Surrogate-model predictions

compound & symmetry & case & theory & remark & result \\
\hline
3C-SiC & - & Cl-on-C substitution complexed with vanadium at an interstitial site & estimated HSE06 & - & E_bind ((Cl_{C}–vanadiumᵢ)•• formed from Cl_{C}• + vanadiumᵢ•, positive = bound) 0.77 eV \\
wurtzite GaN & - & interstitial Li next to interstitial Li & ML-predicted HSE06 & - & binding energy for E_F pinned at the valence band's top -0.29 eV \\
monoclinic ZrO2 & - & one C atom in an interstitial position paired with Si at a site normally held by Zr at nearest-neighbour distance & ML-predicted HSE06 & shallow levels aren't counted & ε(+4/+2) − E_V 2.57 eV \\
polar orthorhombic HfO2 & - & C on Hf's site next to Si on Hf's site & estimated HSE06 & shallow levels aren't counted & ε(-2/-4) referenced to the valence band edge 4.99 eV \\
silicon & - & extra C atom between lattice sites as a nearest neighbour of Mn at an interstitial site & estimated HSE06 & shallow levels aren't counted & E_C − ε(+1/0) 0.3 eV \\
α-Al2O3 & R-3c & first-neighbour pair formed by Sn at a site normally held by Al and one Zn atom in place of a host Al atom & ML-predicted HSE06 & shallow levels aren't counted & position of the +2/+1 level above the VBM 0.15 eV \\